formula  space group  system  theory  result
IrPd<sub>5</sub>Bi<sub>8</sub>  F-43m  -  ML-r2SCAN meta-GGA  shear modulus G 18.5 GPa
Ca4AuCu2  I-42d  (001) surface  ML-r2SCAN meta-GGA  surface energy 0.63 J/m²